compound	theory	remark	tensile modulus [GPa]
amorphous Fe67Sn13Co11B9	ML-r²SCAN	a learned potential made the glass; the modulus is about 15% above a fully relaxed glass's	121
amorphous Co81Y7Ga12	ML-r²SCAN	a learned potential made the glass; the modulus is about 15% above a fully relaxed glass's	125
amorphous Zr70Hf15Ta15 oxide	ML-r²SCAN+rVV10	a learned potential made the glass	135
Al$_{2}$O$_{3}$-P$_{2}$O$_{5}$-SiO$_{2}$ glass (molar ratio 41.9:29.1:29.1)	ML-r²SCAN+rVV10	a learned potential made the glass	77